Rough figures, taken from calculations and perturbed at random.

For migration of the Mn interstitial in ZnTe (2+ charge state, unpaired electrons: 5), approximate HSE gives the migration barrier for 3D percolation as about 0.35 eV.
For a Li–B defect pair (Li_{Mg}–B_{Mg}) in MgO, the approximate HSE binding energy Eb (neutral pair from neutral constituents, energy cost of separating the pair) is 5.78 eV.
With the approximate HSE functional, the (0/+1) defect level below the bottom of the conduction band for a Sc–Mg defect pair (Sc_{Hf}–Mg_{Hf}) in baddeleyite-type HfO₂ (remark: the host may rearrange around Mg_Hf–Sc_Hf(+1)) works out to about 5.33 eV.
With approximate r²SCAN, the segregation energy from bulk Si for arsenic occupying the silicon site at the interface of GaP grown on (001)-oriented silicon (0.84×10¹⁴ cm⁻²) is -0.12 eV.
For the tin impurity occupying silicon site 1 in plane 3, surrounded by 4 Si, at an amorphous Hf₀.₅₀Si₀.₅₀ contact on silicon (sample 4), the electron Schottky barrier shift ΔφBn expected from approximate r2SCAN (VASP, relaxed, spin orbit: False) is 0.0 eV.
We consider Mg on Zn's site next to a vacancy of Zn in InGaZnO4 (P2/m, an ordered alloy) (remark: the host may rearrange around Mg_Zn–v_Zn(+1); a lower state of Mg_Zn–v_Zn(+1) may be missing; the host may rearrange around Mg_Zn–v_Zn(0)), for which the approximate HSE metastable (0/+1) defect level above the top of the valence band is about 1.7 eV.
In this work, the electron Schottky barrier shift ΔφBn for the B_Si impurity at film site 1 in wide sample 6 of the Si/a-Ti₀.₅₀Si₀.₅₀ interface (local coordination 3 Ti + 3 Si) at the approximate HSE06 with spin–orbit coupling level is about 0.0 eV.
Here the (0/+1) defect level above the top of the valence band for a Zn–Ga defect pair (Zn_{Al}–Ga_{Al}) in AlN is given by approximate PBE0 as about 0.52 eV.
The approximate r2SCAN with HSE06 band edges number for the p-type Schottky barrier of the Ga₂AsP (001)/La₂Ni₃ interface (remark: this method failed its lab check) is 1.13 eV.
Method: approximate r2SCAN+rVV10 with HSE06 band edges; property: barrier height for holes going from TeO₂ to LaOCl; structure: a vertical LaOCl/TeO₂ heterostructure of monolayers (remark: this method failed a lab check: barrier for holes); value: about 1.5 eV.
For migration of the Pd interstitial in ordered Si₀.₅Ge₀.₅ (F4̄3m, ordered zinc-blende, neutral charge state), we find the approximate r²SCAN migration barrier for 3D percolation to be 0.55 eV.
The entry for the In₀.₆₂₅Al₀.₀₆₂₅Ga₀.₃₁₂₅As/In₀.₂₅Ga₀.₇₅As₀.₅₆₂₅Sb₀.₄₃₇₅ heterojunction grown on InP(001) records the approximate HSE06 with spin–orbit coupling barrier height for holes going from In₀.₆₂₅Al₀.₀₆₂₅Ga₀.₃₁₂₅As to In₀.₂₅Ga₀.₇₅As₀.₅₆₂₅Sb₀.₄₃₇₅ as -0.2 eV.
With approximate r2SCAN with hybrid band edges, the conduction-edge offset (Ba₀.₇B₀.₃O₁.₁₅ relative to 4H-SiC) for amorphous Ba0.7B0.3O1.15 on 4H-SiC (remark: a learned potential made the glass; this method failed a lab check: barrier for electrons) is about 0.31 eV.
